Task: estimate the ML-HSE06 result for an Ir atom occupying a Zn lattice site in Zn<sub>2</sub>Ge<sub>2</sub>As<sub>3</sub>P (space group C2, monoclinic) (remark: further charges may be stable).
Answer: (+/0) charge transition level above the VBM 0.45 eV

Task: estimate the ML-r²SCAN with HSE06 band edges result for a Zr atom occupying a Sc lattice site in ScNbO<sub>4</sub> (space group Pnc2, orthorhombic) (remark: further charges may be stable).
Answer: (+/0) charge transition level above the VBM 4.19 eV

Q: What does ML-DD-RSH-CAM give for a Sn atom occupying a Sb lattice site in BaSbO<sub>2</sub>Cl (space group Cmcm, orthorhombic) (remark: further charges may be stable)?
A: The (+/0) charge transition level above the VBM is 1.46 eV.

Task: estimate the ML-DD-RSH-CAM result for H in an interstitial position in GaGeSe<sub>3</sub> (space group P-31m, trigonal) (remark: further charges may be stable).
Answer: (+/0) charge transition level above the VBM 1.53 eV

Task: estimate the ML-HSE06 result for a Ge atom occupying a Ga lattice site in GaAlSb<sub>2</sub> (space group R3m, rhombohedral) (remark: further charges may be stable).
Answer: (+/0) charge transition level above the VBM 1.04 eV

Task: estimate the ML-DD-RSH-CAM result for Hg on the As site in MgHgAs<sub>4</sub> (space group F222, orthorhombic) (remark: further charges may be stable).
Answer: (+/0) charge transition level above the VBM 0.74 eV

Q: What does ML-HSE06 give for a Mn atom occupying a Zn lattice site in ZnO (space group P6<sub>3</sub>mc, hexagonal) (remark: further charges may be stable)?
A: The (+/0) charge transition level above the VBM is 0.94 eV.

Q: What does ML-r²SCAN with HSE06 band edges give for a N atom occupying an O lattice site in Li<sub>3</sub>PO<sub>4</sub> (space group Pmn2<sub>1</sub>, orthorhombic) (remark: further charges may be stable)?
A: The (+/0) charge transition level above the VBM is 1.47 eV.